Compound	Functional	Remark	Schottky barrier to the conduction band [eV]
MgIn/Si(110) stack, with interfacial Se	ML-r2SCAN with HSE06 band edges	this method failed a lab check	0.50
Rh3Se8/Si(111) stack, with interfacial Hf	ML-r2SCAN with HSE06 band edges	this method failed a lab check	0.23
Y2In/ZnTe(110) stack	ML-r2SCAN with HSE06 band edges	this method failed a lab check	0.63
MnSi/diamond(001) stack	ML-r2SCAN with HSE06 band edges	this method failed a lab check	4.33
WB2/6H-SiC(0001) stack	ML-r2SCAN with HSE06 band edges	this method failed a lab check	0.69
NbAu2/SiGe(110) stack	ML-r2SCAN with HSE06 band edges	this method failed a lab check	0.71
Ni2In3/GaAs(001) stack	ML-r2SCAN with HSE06 band edges	this method failed a lab check	0.68
TiPt8/AlGaN2(000-1) stack	ML-r2SCAN with HSE06 band edges	this method failed a lab check	1.89
VPt/Si(001) stack	ML-r2SCAN with HSE06 band edges	this method failed a lab check	0.62
ErH2 on SiGe(001)	ML-r2SCAN with HSE06 band edges	this method failed a lab check; 4f levels left out	0.33
Ti3Sb/O-terminated diamond(001) stack	ML-r2SCAN with HSE06 band edges	this method failed a lab check	2.84
Dy on SiGe(110)	ML-r2SCAN with HSE06 band edges	this method failed a lab check; 4f levels left out	0.59
HfAl3/AlN(0001) stack	ML-r2SCAN with HSE06 band edges	this method failed a lab check	2.61
NiAs2/β-Ga2O3(100) stack	ML-r2SCAN with HSE06 band edges	this method failed a lab check	1.07
RhO2 on 6H-SiC(000-1)	ML-r2SCAN with HSE06 band edges	this method failed a lab check	1.98
HfGe2/ZnO(0001) stack	ML-r2SCAN with HSE06 band edges	this method failed a lab check	-0.90
HfRh3/ZnO(000-1) stack	ML-r2SCAN with HSE06 band edges	this method failed a lab check	0.02
Hf5Si3 on Si(110), with segregated Sc	ML-r2SCAN with HSE06 band edges	this method failed a lab check	0.31
AuPb3/N-terminated diamond(001) stack	ML-r2SCAN with HSE06 band edges	this method failed a lab check	3.32
Nb2AlC on Si(111), with segregated Be	ML-r2SCAN with HSE06 band edges	this method failed a lab check	0.38
Fe5Si3/InP(110) stack	ML-r2SCAN with HSE06 band edges	this method failed a lab check	0.21
ScNiGa2/AlGaN2(0001) stack	ML-r2SCAN with HSE06 band edges	this method failed a lab check	1.72
Hf2Cu/H-terminated diamond(110) stack	ML-r2SCAN with HSE06 band edges	this method failed a lab check	4.86
YPb3 on Si(110)	ML-r2SCAN with HSE06 band edges	this method failed a lab check	0.52
WNi4/AlSb(001) stack	ML-r2SCAN with HSE06 band edges	this method failed a lab check	1.06
BaGe6/BP(110) stack	ML-r2SCAN with HSE06 band edges	this method failed a lab check	1.39
V3Pt on H-terminated diamond(001)	ML-r2SCAN with HSE06 band edges	this method failed a lab check	4.62
VP/Si(110) stack, with interfacial In	ML-r2SCAN with HSE06 band edges	this method failed a lab check	0.51
TiRu/GaN(10-10) stack	ML-r2SCAN with HSE06 band edges	this method failed a lab check	0.64
RhBi/AlSb(110) stack	ML-r2SCAN with HSE06 band edges	this method failed a lab check	1.00
ReB2 on 6H-SiC(000-1)	ML-r2SCAN with HSE06 band edges	this method failed a lab check	0.87
TaSi2/GaN(000-1) stack	ML-r2SCAN with HSE06 band edges	this method failed a lab check	0.08